ML-r2SCAN gives monoclinic CsAlSi3As4 (No. 3) (at 300 kelvin) a Γ_4ph as a percentage of Γ_total for heat-carrying phonons of 11.4. ML-r2SCAN+rVV10 gives a-(TiO2)0.72(SiO2)0.16(HfO2)0.12 (remark: a learned potential made the glass) a mean coordination of the cations of 5.41. ML-r2SCAN gives tetragonal Ta4Nb2VGe4B16 (No. 99) a density of states at the Fermi energy of 0.230 per eV per atom. ML-r2SCAN with HSE06 band edges gives a N substitutional on O (N_O) in rhombohedral NaHf2(AsO4)3 (No. 167) (remark: further charges may be stable) an E_c − ε(0/−) of 3.56 eV. ML-r2SCAN+rVV10 gives Tl(0001) deposited on NbB(111) (CrB type) a vertical distance across the interface of 2.36 Å. ML-r2SCAN gives orthorhombic Nb2O5 (No. 18) (at 300 kelvin) a wavenumber below which vibrational modes carry 50% of the heat current of 59.4 cm⁻¹. ML-r2SCAN gives Mn2PtO6 (P-31m) a highest magnetic moment on any atom of 2.50 Bohr magnetons. ML-r2SCAN predicts that monoclinic BaLaBS4 (No. 11) has a vibrational part of the static dielectric constant of 12.0.